Surrogate-model predictions for known or invented materials (not calculations)

Crystal & Space group & Case & Functional & Formation energy of a close antisite pair [eV] \\
\hline
V3N2 & P4/m & N and V on each other's sites, charge: 0 & ML-r2SCAN & 9.52 \\
KNaLaNbO5 & P4/nmm & Na and K on each other's sites, charge: 0 & ML-r2SCAN & 0.79 \\
Nb$_{4}$Sc$_{2}$N & Fd$\bar{3}$m & one scandium and one niobium atom with their lattice sites swapped, charge: 0 & ML-r2SCAN & 0.53 \\
Ca$_{3}$MgIn$_{12}$ & P4/mmm & one indium and one magnesium atom with their lattice sites swapped, charge: 0 & ML-r2SCAN & 0.16 \\
Hf$_{3}$Zr$_{2}$As$_{2}$ & C2/m & one arsenic and one zirconium atom with their lattice sites swapped, charge: 0 & ML-r2SCAN & 2.79 \\
RbScF$_{4}$ & C2/c & one scandium and one rubidium atom with their lattice sites swapped, charge: 0 & ML-r2SCAN & 2.87 \\
Sr$_{4}$Ni$_{3}$C$_{5}$ & C2/m & one strontium and one nickel atom with their lattice sites swapped, charge: 0 & ML-r2SCAN & 4.24 \\
cupric molybdate & P2/c & one copper and one molybdenum atom with their lattice sites swapped, charge: 0 & ML-r2SCAN & 3.12 \\
Rb$_{2}$Na$_{3}$AgP$_{2}$ & P$\bar{1}$ & one sodium and one rubidium atom with their lattice sites swapped, charge: 0 & ML-r2SCAN+rVV10 & 0.35 \\
Cu$_{3}$Pd & Pmmn & one copper and one palladium atom with their lattice sites swapped, charge: 0 & ML-r2SCAN & 0.15 \\
CsBiSiS$_{4}$ & Pnma & one bismuth and one cesium atom with their lattice sites swapped, charge: 0 & ML-r2SCAN+rVV10 & 1.86 \\
Ru$_{2}$PtAl$_{3}$ & Cmmm & one ruthenium and one platinum atom with their lattice sites swapped, charge: 0 & ML-r2SCAN & 0.18 \\
Na$_{2}$HgSnS$_{4}$ & I$\bar{4}$2m & one sodium and one mercury atom with their lattice sites swapped, charge: 0 & ML-r2SCAN & 0.58 \\
ThTc$_{2}$Si$_{2}$ & I4/mmm & one silicon and one thorium atom with their lattice sites swapped, charge: 0 & ML-r2SCAN & 4.90 \\
HfNi$_{8}$ & I4/mmm & one nickel and one hafnium atom with their lattice sites swapped, charge: 0 & ML-r2SCAN & 1.05 \\
SrN2 & C2/c & Sr and N on each other's sites, charge: 0 & ML-r2SCAN & 7.28 \\
Ba$_{21}$Al$_{40}$ & P31m & one aluminum and one barium atom with their lattice sites swapped, charge: 0 & ML-r2SCAN & 1.62 \\
Ga9Co2Ru3Rh8 & P-3m1 & Rh and Ga on each other's sites, charge: 0 & ML-r2SCAN & 1.60 \\
Ca$_{3}$LuNbHg$_{6}$O$_{13}$ & I4$_{1}$/amd & one lutetium and one niobium atom with their lattice sites swapped, charge: 0 & ML-r2SCAN & 0.64 \\
SnPt2 & P-1 & Pt and Sn on each other's sites, charge: 0 & ML-r2SCAN & 1.75 \\
CoNi$_{7}$Si$_{8}$ & P$\bar{1}$ & one cobalt and one nickel atom with their lattice sites swapped, charge: 0 & ML-r2SCAN & 0.00 \\
Sr$_{2}$Bi$_{2}$O$_{2}$Te$_{3}$ & C2/m & one bismuth and one strontium atom with their lattice sites swapped, charge: 0 & ML-r2SCAN+rVV10 & 0.55 \\
Nb$_{4}$GaC$_{2}$Ta & P$\bar{6}$m2 & one gallium and one niobium atom with their lattice sites swapped, charge: 0 & ML-r2SCAN & 3.55 \\
HfPd$_{2}$Zn & Pmmn & one palladium and one hafnium atom with their lattice sites swapped, charge: 0 & ML-r2SCAN & 1.84 \\
HoPd₂Ge₂ & I4/mmm & Ge and Pd on each other's sites, charge: 0 & ML-r2SCAN & 1.57 \\
Mg3Ta6O11 & P-3m1 & Mg and Ta on each other's sites, charge: 0 & ML-r2SCAN & 3.20 \\
NiPtSi$_{2}$ & P2$_{1}$/m & one nickel and one platinum atom with their lattice sites swapped, charge: 0 & ML-r2SCAN & 0.12 \\
LaZnAl$_{5}$ & P4/mmm & one aluminum and one zinc atom with their lattice sites swapped, charge: 0 & ML-r2SCAN & 0.14 \\
Cr$_{3}$AlN & Cmcm & one aluminum and one chromium atom with their lattice sites swapped, charge: 0 & ML-r2SCAN & 1.35 \\
ScTaCo2Bi2 & Pmn21 & Ta and Co on each other's sites, charge: 0 & ML-r2SCAN & 2.84 \\
SbGe$_{2}$ & I4/mmm & one germanium and one antimony atom with their lattice sites swapped, charge: 0 & ML-r2SCAN & 0.41 \\
PbCu2O4 & P4/mnc & Cu and O on each other's sites, charge: 0 & ML-r2SCAN+U & 3.53 \\